Estimated by a model fitted to DFT

θ-Al2O3, substitutional K on the Al sublattice next to La substituting for Al by estimated HSE06 (remark: shallow levels aren't counted) => distance of the +2/+1 level below the conduction band 6.15 eV
4H-SiC, Be on Si's site next to Zn on C's site by estimated HSE06 (remark: shallow levels aren't counted) => 0/-1 thermodynamic level below the CBM 1.79 eV
InGaZnO4 in P2/m, P occupying one In site next to Y at a site normally held by Ga, an ordered alloy by ML-predicted HSE06 (remark: shallow levels aren't counted) => transition level below conduction band (+2/0) 0.22 eV
rutile TiO2 in P42/mnm, F_O-Cl_i complex by ML-predicted HSE06 (remark: shallow levels aren't counted) => energy of the +1/0 transition below the conduction band bottom 0.7 eV
HfO2 in Pca21, nearest-neighbor pair of Sc substituting for Hf and Ni substituting for Hf by surrogate HSE06 (remark: shallow levels aren't counted) => -3/-4 level below the conduction band minimum 0.9 eV
cuprite Cu2O, phosphorus on the oxygen site paired with a Ni_i interstitial by ML-predicted HSE06 (remark: shallow levels aren't counted) => depth of the 0/-1 level below the CBM 0.5 eV
ZnTe in F-43m, Sn substituting for Zn beside Se in place of one Te atom by estimated HSE06 (remark: shallow levels aren't counted) => transition level below conduction band (+2/0) 1.41 eV
rhombohedral LaAlO3, B-on-Al substitution as a nearest neighbour of a vacant Al site by ML-HSE06 (remark: shallow levels aren't counted) => +1/0 thermodynamic level below the CBM 4.52 eV